Surrogate-model predictions for materials that may not exist

1L ZrSe₂/Co (10-10) interface
functional: ML-r2SCAN+rVV10
Wad (unrelaxed): 1.30 J/m2

1L MoSSe (Se side down)/As (0001) interface
functional: ML-r2SCAN+rVV10
Wad (unrelaxed): 0.26 J/m2

1L h-BN/Ag (110) interface
functional: ML-r2SCAN+rVV10
Wad (unrelaxed): 0.39 J/m2

monolayer HfSe2 on In(101)
functional: ML-r2SCAN+rVV10
Wad (unrelaxed): 0.48 J/m2

monolayer Bi2Se3 on TaN(100)
functional: ML-r2SCAN+rVV10
Wad (unrelaxed): 2.72 J/m2

1L MoSi₂N₄/TiC (100) interface
functional: ML-r2SCAN+rVV10
Wad (unrelaxed): 0.39 J/m2

1L ZrNCl/Co (10-10) interface
functional: ML-r2SCAN+rVV10
Wad (unrelaxed): 0.44 J/m2

monolayer MoSi2N4 on TaC(100)
functional: ML-r2SCAN+rVV10
Wad (unrelaxed): 0.48 J/m2

monolayer SnO on Nb(110)
functional: ML-r2SCAN+rVV10
Wad (unrelaxed): 1.57 J/m2

1L Sb₂Te₃/Pt₃Sn (111) interface
functional: ML-r2SCAN+rVV10
Wad (unrelaxed): 1.30 J/m2

monolayer α-In2Se3 (octahedral In down) on Zr(0001)
functional: ML-r2SCAN+rVV10
Wad (unrelaxed): 6.28 J/m2

monolayer SnSe on graphite
functional: ML-r2SCAN+rVV10
Wad (unrelaxed): 0.35 J/m2

monolayer phosphorene on HfN(100)
functional: ML-r2SCAN+rVV10
Wad (unrelaxed): 1.82 J/m2

1L MoS₂/VN (100) interface
functional: ML-r2SCAN+rVV10
Wad (unrelaxed): 0.68 J/m2

1L WSSe (S side down)/Ru (11-20) interface
functional: ML-r2SCAN+rVV10
Wad (unrelaxed): 1.80 J/m2

1L WSi₂N₄/PdBi₂ interface
functional: ML-r2SCAN+rVV10
Wad (unrelaxed): 0.31 J/m2

1L PtS₂/HfN (100) interface
functional: ML-r2SCAN+rVV10
Wad (unrelaxed): 2.63 J/m2

1L antimonene/Co (10-10) interface
functional: ML-r2SCAN+rVV10
Wad (unrelaxed): 2.33 J/m2

1L ZrNCl/Ag (111) interface
functional: ML-r2SCAN+rVV10
Wad (unrelaxed): 0.42 J/m2

1L α-In₂Se₃ (octahedral In down)/Zr (10-10) interface
functional: ML-r2SCAN+rVV10
Wad (unrelaxed): 6.34 J/m2

1L GeSe/Ir (100) interface
functional: ML-r2SCAN+rVV10
Wad (unrelaxed): 3.39 J/m2

1L WSe₂/1T-TaSe₂ interface
functional: ML-r2SCAN+rVV10
Wad (unrelaxed): 0.30 J/m2

1L MoTe₂/NiTe₂ interface
functional: ML-r2SCAN+rVV10
Wad (unrelaxed): 0.31 J/m2

monolayer MoS2 on W(100)
functional: ML-r2SCAN+rVV10
Wad (unrelaxed): 2.83 J/m2